Rough figures, taken from calculations and perturbed at random.

The approximate r2SCAN value of the segregation energy relative to bulk germanium for S_Ge or S_Si at the Ge/Si(110) interface (1.59×10¹⁴ per cm²) is -0.01 eV.
For beryllium occupying Ge or Si lattice sites at the interface of Si0.5Ge0.5 on (001)-oriented silicon (1.69×10¹⁴ per cm²) (remark: the alloy is an ordered stand-in), we find the approximate r2SCAN segregation energy relative to bulk silicon to be about -0.57 eV.
With exchange and correlation described by approximate r2SCAN, the energy of segregation to the interface from within AlN for the Mg-for-Al or Mg-for-Ga substitution at the heterointerface of AlN on (0001)-oriented GaN (2.85×10¹⁴ per cm²) is -0.2 eV.
Here the energy of segregation to the interface from within In0.25Ga0.75N for Sb in place of N at the interface of In0.25Ga0.75N on GaN(0001) (2.85×10¹⁴ per cm²) is given by approximate HSE06 as about -0.13 eV.
The segregation energy relative to bulk silicon that approximate HSE06 assigns to Li as an interstitial at the interface of Ge on Si(110) (1.59×10¹⁴ per cm²) is about -0.08 eV.
We report the approximate HSE06 energy of segregation to the interface from within Al0.25Ga0.75N for C substituting for N at the Al0.25Ga0.75N/GaN(0001) heterointerface (2.85×10¹⁴ per cm²) as about -0.31 eV.
If approximate r2SCAN is used for zinc occupying Ge or Si lattice sites at the interface of Si0.75Ge0.25 on (001)-oriented silicon (1.69×10¹⁴ per cm²) (remark: the alloy is an ordered stand-in), the resulting segregation energy relative to bulk silicon is about -0.24 eV.
For a system consisting of interfacial F_i in GaAs/Ge(001) (1.55×10¹⁴ per cm²), the approximate r2SCAN energy of segregation to the interface from within GaAs is about -0.30 eV.
We consider N in place of As at the interface of Al0.25Ga0.75As on GaAs(001) (1.56×10¹⁴ per cm²), for which the approximate HSE06 energy of segregation to the interface from within Al0.25Ga0.75As is -0.07 eV.
With exchange and correlation described by approximate r2SCAN, the energy of segregation to the interface from within In0.5Ga0.5As for Se in place of As or P at the interface of In0.5Ga0.5As on InP(001) (0.72×10¹⁴ per cm²) is -0.03 eV.
Applied to carbon occupying Ge or Si lattice sites at the interface of Si0.5Ge0.5 on (110)-oriented silicon (1.19×10¹⁴ per cm²) (remark: the alloy is an ordered stand-in), approximate HSE06 gives the energy of segregation to the interface from within Si0.5Ge0.5 as -0.1 eV.
When boron occupying germanium or silicon sites at the interface of silicon grown on (001)-oriented Si0.75Ge0.25 (1.66×10¹⁴ per cm²) (remark: the alloy is an ordered stand-in) is treated with approximate HSE06, the energy of segregation to the interface from within Si0.75Ge0.25 is about -0.01 eV.
The approximate HSE06 functional places the segregation energy relative to bulk germanium for Zn in place of Ge or Si at the interface of Ge on Si0.25Ge0.75(001) (1.59×10¹⁴ per cm²) (remark: the alloy is an ordered stand-in) at 0.08 eV.
What does approximate r2SCAN give for the energy of segregation to the interface from within Al0.5Ga0.5As of the Cd-for-Al or Cd-for-Ga substitution at the heterointerface of Al0.5Ga0.5As on (001)-oriented GaAs (0.78×10¹⁴ per cm²)? 0.00 eV.
Approximate r2SCAN puts the segregation energy relative to bulk silicon for Se in place of Si at the interface of GaP on Si(001) (0.84×10¹⁴ per cm²) at -0.20 eV.
Evaluating the segregation energy relative to bulk silicon for magnesium occupying Ge or Si lattice sites at the interface of Si0.75Ge0.25 on (001)-oriented silicon (1.69×10¹⁴ per cm²) (remark: the alloy is an ordered stand-in) with approximate HSE06 gives -0.3 eV.
Modelling the Mg-for-Al or Mg-for-Ga substitution at the heterointerface of AlN on (0001)-oriented GaN (2.85×10¹⁴ per cm²) with approximate HSE06, one finds that the energy of segregation to the interface from within GaN is about 0.0 eV.
According to approximate HSE06, the energy of segregation to the interface from within GaAs for the In-for-Al or In-for-Ga substitution at the heterointerface of Al0.25Ga0.75As on (001)-oriented GaAs (1.56×10¹⁴ per cm²) equals -0.06 eV.
